Formula & Space group & System & Method & Remark & Result \\
\hline
TiBa₃S₅ & I4/mcm, No. 140 & silicon-on-titanium substitution & ML-r2SCAN+rVV10 with HSE06 band edges & further charges may be stable & (0/1−) defect level above the top of the valence band 2.30 eV \\
SrRuAgP & P4/nmm & - & ML-r²SCAN & - & bulk modulus B_0 65 GPa \\
BaTi2O6 & P-31m & at 300 K & ML-r²SCAN & - & isotope-pure lattice thermal conductivity (LTC) 2.68 W/(m·K) \\
Li2BaGa2Ge2 & P21/m & - & ML-GGA-PBEsol & - & bulk resistivity at room temperature 59 uOhm cm \\
tetragonal BaTiO₃(100) covered by trigonal CaCd₂As₂(0001) & - & - & ML-r2SCAN+rVV10 with HSE06 band edges & - & valence band offset E_v(CaCd₂As₂) − E_v(BaTiO₃) 3.09 eV \\
LuLaO₃ & R3c, No. 161 & - & ML-r²SCAN & - & predicted E_g 4.77 eV \\
V₄TiCs₄O₁₃ & Cmcm, No. 63 & - & ML-r2SCAN+U, with HSE06's ε∞ & - & static k value 9.0 \\
a-HfO₂ on top of 4H-SiC & - & - & ML-r2SCAN with hybrid band edges & a learned potential made the glass; this method failed a lab check & conduction band offset E_c(HfO₂) − E_c(4H-SiC) 0.88 eV \\
MoFe₃O₆ & C2/m, No. 12 & - & ML-r2SCAN+U & - & bulk modulus B_0 170 GPa \\
GdY₃Se₆ & P1, No. 1 & vacant selenium site, at the allowed chemical potentials that minimize its formation energy & ML-r2SCAN with HSE06 band edges & further charges may be stable & defect formation enthalpy with the Fermi energy at midgap 0.89 eV \\
Rh₄NbMg₄Y & C2, No. 5 & - & ML-r²SCAN & - & elastic shear modulus 44.3 GPa \\
(1 1 0)-oriented BeCo₂ surface & I4/mcm, No. 140 & - & ML-r²SCAN & - & E_vac − E_F 4.53 eV \\
a-(ZrO₂)₀.₇₃₉(Al₂O₃)₀.₁₃₆(HfO₂)₀.₁₂₅ & - & - & ML-r²SCAN & a learned potential made the glass & static dielectric constant 20.0 \\
Sn₃CaCl₈ & R3̄m, No. 166 & - & ML-r2SCAN+rVV10 & - & effective mass of electrons 0.63 mₑ \\
Cu & - & dilute As impurity & ML-r²SCAN & - & enthalpy of solution from the pure element 0.36 eV \\
(0 0 1)-oriented Al₂TaTi surface & I4/mmm, No. 139 & - & ML-r²SCAN & - & ΔE_S* (r2SCAN) -3.16 eV \\
W₂HfO₈ & P2₁3, No. 198 & niobium-on-hafnium substitution & ML-HSE & further charges may be stable & (1+/0) defect level above the top of the valence band 3.66 eV \\
Y3ScO6 & R-3 & N on O's site, in the growth that favours it most & ML-r2SCAN with HSE06 band edges & further charges may be stable & defect formation enthalpy with the Fermi energy at midgap 1.55 eV \\
stannite ZnAg₂SiS₄ & - & rhodium-on-silicon substitution & an ML model of the study of a defect (r2SCAN+rVV10, against HSE06's band edges) & further charges may be stable & E_form (mid-gap Fermi level, growth conditions favoring the defect) 1.93 eV \\
RhBa₂Li & R3m, No. 160 & - & ML-GGA-PBEsol & - & bulk resistivity at room temperature 45.3 uOhm cm \\
Ni₇Mg₄La₂₃ & P6₃mc, No. 186 & - & ML-r²SCAN & - & bulk modulus B_0 34.9 GPa \\
RuK₂ONBr₅ & I4̄m2, No. 119 & - & ML-HSE & - & predicted E_g 2.70 eV \\
AlInCu₂Te₄ & I4̄2m, No. 121 & nitrogen-on-tellurium substitution, at the allowed chemical potentials that minimize its formation energy & ML-r2SCAN+rVV10 with HSE06 band edges & further charges may be stable & defect formation enthalpy with the Fermi energy at midgap 3.31 eV \\
(0001)-oriented K₂O surface & P6₃/mmc, No. 194 & - & ML-r2SCAN+rVV10 & - & VBM depth below vacuum 1.57 eV \\